These calculated values have been blurred a little, so none is exact

Task: estimate the approximate HSE06 result for a pair made of C incorporated on the O sublattice and C incorporated on the O sublattice in monoclinic hafnium dioxide (space group P21/c, no. 14) (remark: a level of C_O–C_O may be missing).
Answer: transition level above valence band (-1/-2) 4.06 eV

Task: estimate the approximate HSE06 result for N on O's site in rutile SnO2 (space group P42/mnm) (remark: N_O(+4) may not be converged; the host may rearrange around N_O(+4)).
Answer: transition level above valence band (+4/0) 0.93 eV

Q: What does approximate HSE06 give for a pair made of Al incorporated on the B sublattice and a B-on-N antisite in hexagonal boron nitride?
A: The transition level above valence band (+1/0) is 1.71 eV.

Task: estimate the approximate HSE06 result for Mg on Si's site next to a vacancy of Si in 4H-SiC (space group P63mc) (remark: Mg_Si–v_Si(0) can rearrange into a lower defect; Mg_Si–v_Si(-1) can rearrange into a lower defect; the host may rearrange around Mg_Si–v_Si(-1); Mg_Si–v_Si can rearrange into a lower defect).
Answer: transition level above valence band (0/-1) 1.53 eV

Task: estimate the approximate HSE06 result for Ti on Hf's site next to Y on Hf's site in HfZrO4 (space group Pc) (an ordered alloy).
Answer: transition level above valence band (0/-1) 0.78 eV

Task: estimate the approximate HSE06 result for Y on Al's site next to Y on Al's site in alpha-Al2O3 (space group R-3c).
Answer: transition level above valence band (0/-1) 7.76 eV

Q: What does approximate HSE06 give for a pair made of F incorporated on the O sublattice and a vacant Si site in quartz (silicon dioxide) (space group P3221, no. 154) (remark: F_O–v_Si(-3) may not be converged)?
A: The transition level above valence band (-2/-3) is 4.47 eV.

Task: estimate the approximate HSE06 result for a pair made of Ga incorporated on the Zr sublattice and F in an interstitial position in m-zirconium oxide (remark: Ga_Zr–F_i(+1) can rearrange into a lower defect; a lower state of Ga_Zr–F_i(+1) may be missing).
Answer: transition level above valence band (+1/0) 0.17 eV